Estimated by a model fitted to DFT

| crystal | method | remark | interfacial work of separation [J/m^2] |
|---|---|---|---|
| D88 Ti₅Si₃(101̄0) on monoclinic MgWO₄(110) | ML-estimated r2SCAN+rVV10 | this method failed a lab check: work of separation | 2.84 |
| hexagonal TlInS₂(0001) on orthorhombic BaZnOS(001) | ML-estimated r2SCAN+rVV10 | - | 0.49 |
| bcc Li(111) on rhombohedral Ca₂PI(101̄4) | ML-estimated r2SCAN+rVV10 | this method failed a lab check: work of separation | 0.62 |
| orthorhombic V₂C(010) on trigonal MgBr₂(0001) | ML-estimated r2SCAN+rVV10 | this method failed a lab check: work of separation | 0.56 |
| Pm-3m TiRu(100) on Fm-3m BaO(100) | ML-estimated r2SCAN+rVV10 | this method failed a lab check: work of separation | 1.36 |
| Fm-3m CeO2(111) on P43212 ZnP2(001) | ML-estimated r2SCAN+rVV10 | - | 0.91 |
| cubic YH₂(111) on bcc Nb(100) | ML-estimated r2SCAN+rVV10 | - | 2.37 |
| rhombohedral ZnTiO₃(0001) on rhombohedral RbSmSe₂(0001) | ML-estimated r2SCAN+rVV10 | - | 0.47 |
| AlB2-type YbSi₂(112̄0) on zinc-blende BeTe(111)B | ML-estimated r2SCAN+rVV10 | this method failed a lab check: work of separation | 1.26 |
| orthorhombic TaNi₃(010) on zircon-type GdVO₄(110) | ML-estimated r2SCAN+rVV10 | this method failed a lab check: work of separation | 1.82 |
| fcc Pb(110) on tetragonal MnF₂(110) | ML-estimated r2SCAN+rVV10 | this method failed a lab check: work of separation | 0.5 |
| tetragonal Cu₂CdSnS₄(103) on pyrochlore Ca₂Ta₂O₇(100) | ML-estimated r2SCAN+rVV10 | - | 0.74 |